Within ML-DFT (r2SCAN), the PtCoO₂–GaN(10-10) interface is found to have an interface energy of -0.34 J/m².
Sn(100)/1L-Sb₂Te₃ was studied in ML-r2SCAN+rVV10 with HSE06 band edges (remark: this method failed a lab check), where its electron barrier equals -0.14 eV.
Within ML-DFT (r2SCAN), the (111) surface of Co3RhN [Pm-3m] is found to have a surface energy of 2.07 J/m2.
the CsPbCl₃(100)/SrBi₂Ta₂O₉(100) heterojunction was studied in ML-r2SCAN+rVV10 with HSE06 band edges, where its valence offset (film less substrate) equals 2.63 eV.
Within ML-DFT (r2SCAN), Ge and Sc on each other's sites in scandium monogermanide (ScGe) [Cmcm, orthorhombic] (charge: 0) is found to have an energy to exchange two nearby atoms of 4.85 eV.
Within ML-DFT (r2SCAN), Sm3TaO7 [C2221] is found to have a hole mass of 2.11 m_e.
Within ML-DFT (r2SCAN), a neutral vacant Si site (VSi) in Zn₁₂Ga₄Si₃Ge₃ [P-3m1, trigonal] (under silicon-rich conditions) is found to have a defect formation energy of 0.62 eV.
Within ML-hybrid DFT (HSE06), ErPO4 [I41/amd] is found to have an electronic permittivity of 3.02.